Estimates, from a fitted model

# ML-estimated bandgap [electron-volts]; ML-estimated highest phonon frequency [cm⁻¹]
Ag<sub>3</sub>SBr<sub>0.79</sub>I<sub>0.21</sub> | 1.07 287
GaAs<sub>0.95</sub>Sb<sub>0.05</sub> [F-43m] | 1.24 271
Cr1 Fe1 O6 Sm2 | 1.91 681
RbTi4O8 | 3.27 896
CuIn<sub>0.68</sub>Ga<sub>0.32</sub>S<sub>2</sub> | 1.70 361
Ba<sub>0.08</sub>Ti<sub>0.92</sub>NiW<sub>0.028</sub>O<sub>3</sub> | 2.49 750
Zn<sub>0.45</sub>Hg<sub>0.55</sub>Se | 0.73 221
Li2 Se3 Zr1 [C2/m] | 1.87 311